Machine-learned estimates follow: all values approximate what the named method would give, and none is a calculation or measurement. Some random noise has been added.

If you need the pairing energy (isolated neutral defects minus neutral pair, positive if bound) for substitutional C on the La site and the Pd_i defect side by side in La2O3 (P-3m1), ML-estimated HSE06 gives 1.5 eV.
The short answer is that the ML-estimated HSE06 neutral complex binding energy for the first-neighbour pair formed by N substituting for C and Pt substituting for Si in 4H-SiC is 3.5 eV.
The short answer is that the ML-estimated HSE06 binding energy (energy released when two neutral defects form a neutral pair) for the nearest-neighbour pair of one Cl atom in place of a host O atom and an interstitial S atom in HfSiO4 (I41/amd) is 3.4 eV.
Evaluating the neutral-state binding energy for a pair of adjacent defects in cubic BN comprising a single Ag atom replacing B and interstitial Ta with ML-estimated HSE06 gives about 5.1 eV.
For the nearest-neighbour configuration of Co at an interstitial site and a single Cr atom replacing Sc in Sc2O3, ML-estimated HSE06 gives the binding energy (drop in energy from two distant neutral defects to one neutral pair) as about 1.9 eV.
The ML-estimated HSE06 number for the pairwise binding energy of a complex of Sb on the O sublattice and an interstitial N atom at nearest-neighbour separation in MgO (Fm-3m) (remark: all defects neutral) is 1.6 eV.
The neutral-pair binding energy for an interstitial Cl atom as a nearest neighbour of the Mn_i defect in orthorhombic Si2N2O, according to ML-estimated HSE06, is about 5.10 eV.
For a system consisting of the nearest-neighbour pair of Ti at an interstitial site and a single O interstitial in wurtzite GaN, the ML-estimated HSE06 neutral binding energy (referenced to the two isolated neutral defects, positive if pairing is favoured) is 4.2 eV.
The value we adopt for the ML-estimated HSE06 defect-pair binding energy of the first-neighbour pair formed by the Hf interstitial and B on a host lattice site in C (Fd-3m) (remark: all defects neutral) is about 5.1 eV.
System: Sr at a site normally held by Si and the Na_Si substitutional defect in adjacent positions in the β-Si3N4 lattice; functional: ML-estimated HSE06; pairing energy (isolated neutral defects minus neutral pair, positive if bound): about 3.7 eV.
Entry for HfSiO4 (I41/amd) in which an empty O lattice site has captured Sc at an interstitial site: ML-estimated HSE06 pair binding strength (energy by which the neutral pair lies below its separate neutral constituents) = 2.45 eV.
Here the neutral binding energy (referenced to the two isolated neutral defects, positive if pairing is favoured) for one N atom in an interstitial position next to the Li_i defect in orthorhombic Si2N2O is given by ML-estimated HSE06 as 3.7 eV.
With ML-estimated HSE06, the defect-pair binding energy (all species neutral, positive for attraction) for a vacancy on the O sublattice with Br on the O sublattice as its nearest neighbour in TiO2 (P42/mnm) is 0.9 eV.
ML-estimated HSE06 puts the binding energy (neutral pair relative to its separate neutral parts, positive if bound) for the 1NN complex of a single Ge atom replacing Sn with the V_O defect in SnO (P4/nmm) at 0.5 eV.
